Surrogate-model predictions

Calculations on a film of Ti2O (10-10) (P-3m1) on TlBiTe2 (10-14) (R-3m) with surrogate r²SCAN+rVV10 (remark: this method failed a lab check: work of separation) yield a work of separation (WoS) of 2.61 J/m^2.
Calculations on a film of YIr2 (111) (Fd-3m) on TaIr3 (111) (Pm-3m) with surrogate r²SCAN+rVV10 yield a work of separation (WoS) of 4.42 J/m^2.
With surrogate r²SCAN+rVV10, we obtain for the Pb (111)–α-cristobalite-structured SiO2 (001) interface (remark: this method failed a lab check: a work of adhesion's change between two substrates) an interfacial cleavage energy of 0.85 J/m^2.
With surrogate r²SCAN+rVV10, we obtain for a film of PrCd (110) (Pm-3m) on AgCuS (110) (Cmcm) (remark: this method failed a lab check: work of separation) a work of separation (WoS) of 2.28 J/m^2.